compound, symmetry, functional, remark, result
K0.5Ag0.5NbO3/SrGeO3 on SrTiO3(001), -, an ML model of a dielectric-dependent hybrid with spin–orbit coupling, this method failed a lab check, electron barrier from the first layer into the second -0.76 eV
tin bismuth sulfide Sn2Bi2S5, "P-3m1, #164", ML-r2SCAN+rVV10, -, bulk modulus 39.6 GPa
"I4/mcm W2B(001) on I4/mmm TiAl3(112), fit 2", -, ML-r2SCAN+rVV10, this method failed a lab check, work of separation 5.03 J/m²
CuFePtS4, Imma, ML-HSE06 hybrid DFT, -, estimated band gap 0.79 eV
"YLuO3/SrSnO3, pseudomorphic on Sr0.5Pb0.5ZrO3(001)", -, an ML model of a dielectric-dependent hybrid with spin–orbit coupling, this method failed a lab check, hole barrier from the first layer into the second 1.05 eV
amorphous Zr40Ga8Ge52, -, ML-r2SCAN with HSE06's shift, a learned potential made the glass; this method failed a lab check, estimated Tauc gap 2.31 eV
intermetallic Mn2WAl, "Fm-3m, #225", ML-r2SCAN meta-GGA, -, plasma frequency 3.55 eV
C16H20N2O, "C2, #5", ML-r2SCAN meta-GGA, -, electronic permittivity 2.69